ML MoSSe (S side down)/Tl(0001) / ML-r2SCAN+rVV10 with HSE06 band edges (remark: this method failed a lab check) / electron barrier: 0.17 eV